This document contains no calculations or measurements, only machine-learned estimates of what each named method would give. Some random noise has been added.

Density functional theory with estimated DFT-HSE06 puts the interstitial detachment energy (cost of moving the added interstitial far from the cluster, all species neutral) for the vacancy-centred ZnV cluster in α-Ge after capturing W at an interstitial site at 2.92 eV.
At the estimated DFT-HSE06 level, the E_bind for neutral pair from neutral constituents (positive means attraction) for boron incorporated on the gallium sublattice next to palladium incorporated on the gallium sublattice in monoclinic gallia is 1.06 eV.
For the E_b (neutral defects, energy cost of separating the pair) for a Pt–Te defect pair (Pt(Si)–Te(Si)) in diamond cubic Si (Fd3̄m), the estimated DFT-HSE06 value is about 2.3 eV.
Estimated DFT-r2SCAN segregation energy (dopant energy at the best interface site minus that inside the semiconductor) for substitutional N on the Si site at the boundary between Si (111) and a film of MoNi4 (remark: an idealized interface): -2.1 eV.
Estimated DFT-HSE06 | H on O's site next to interstitial H in rutile TiO2 (P42/mnm) | binding energy (positive if they attract) (between neutral defects) | 1.8 eV
[estimated DFT-HSE06] The pairing energy (isolated neutral defects minus neutral pair, positive if bound) for 1L MoTe2 containing the Y-on-Te substitution and Si on the Te sublattice as nearest neighbours is 1.4 eV.
Our estimated DFT-HSE06 estimate of the interstitial detachment energy (cost of moving the added interstitial far from the cluster, all species neutral) for an extra Hf atom between lattice sites attached to a vacancy with three Sb on neighbouring lattice sites in Ge is about 2.30 eV.
For the binding energy (positive if they attract) (between neutral defects) for the V_Al–Ca_Al pair in AlAs, the estimated DFT-HSE06 value is about 1.2 eV.
Modelling the Cr (110)/Ta-terminated tungsten carbide-type TaN (0001) interface after the addition of Si at an areal density of 10.1 nm^-2 (remark: this method has passed no lab check, and failed one on pairs that react) with estimated r2SCAN+rVV10, one finds that the impurity-modified work of separation is 3.5 J/m^2.
